Estimates for ideal, clean interfaces

CuZn (110) deposited on Ta₂O₅ (111) (B-type pentoxide structure) was studied in ML-r²SCAN+rVV10 (remark: this method failed a lab check: a work of adhesion's change between two substrates), where its work of separation equals 0.66 J/m².
Within ML-r²SCAN+rVV10, P4/mmm MnAl(001) on F-43m TiPtGe(100) (remark: this method failed a lab check: work of separation) is found to have a work of separation of 3.22 J/m².
a film of Fm3̄m Mg₂Sn (110) on P3₂21 SiO₂ (101̄1) was studied in ML-r²SCAN+rVV10, where its work of separation equals 2.21 J/m².
a film of I4/mmm WSi₂ (101) on I4/mmm Hf₃Te₂ (001) was studied in ML-r²SCAN+rVV10, where its work of separation equals 0.45 J/m².
Within ML-r²SCAN+rVV10, a film of P6̄m2 WN (0001) on R3̄m Ba₃V₂O₈ (0001) (remark: this method failed a lab check: work of separation) is found to have a work of separation of 0.79 J/m².
a film of P6/mmm ScB₂ (101̄1) on I4/mmm Sr₄As₂O (001) was studied in ML-r²SCAN+rVV10 (remark: this method failed a lab check: work of separation), where its work of separation equals 1.07 J/m².
a film of Cmcm MgTi₂O₅ (001) on I4/mmm Li₂CN₂ (101) was studied in ML-r²SCAN+rVV10, where its work of separation equals 1.44 J/m².
Rh (111) deposited on SnO₂ (100) (rutile structure) was studied in ML-r²SCAN+rVV10 (remark: this method failed a lab check: a work of adhesion's change between two substrates), where its work of separation equals 1.68 J/m².
a film of I4/mcm Ta₂Ni (110) on Pm3̄m TbZn (100) was studied in ML-r²SCAN+rVV10, where its work of separation equals 4.02 J/m².
a film of P6₃/mmc V₂AlC (0001) on Im3̄m Fe (100) was studied in ML-r²SCAN+rVV10, where its work of separation equals 5.15 J/m².
a film of Fm3̄m Pd (111) on P4₂/nmc HfO₂ (101) was studied in ML-r²SCAN+rVV10 (remark: this method failed a lab check: work of separation), where its work of separation equals 1.4 J/m².
Within ML-r²SCAN+rVV10, a film of Pbam Ru₅Si₃ (110) on I4̄2d CuInS₂ (110) (remark: this method failed a lab check: work of separation) is found to have a work of separation of 2.21 J/m².
I4/mcm Hf2Ge(211) on I4/mcm Ni2B(110) was studied in ML-r²SCAN+rVV10, where its work of separation equals 4.24 J/m².
a film of Ccce AuSn₄ (001) on P6₃/mmc K₃P (101̄0) was studied in ML-r²SCAN+rVV10 (remark: this method failed a lab check: work of separation), where its work of separation equals 1 J/m².
a film of R3̄m NaYS₂ (101̄4) on F4̄3m GaP (110) was studied in ML-r²SCAN+rVV10, where its work of separation equals 0.64 J/m².
Within ML-r²SCAN+rVV10, Tl (0001) deposited on LiCl (110) (rock salt structure) (remark: this method failed a lab check: a work of adhesion's change between two substrates) is found to have a work of separation of 0.31 J/m².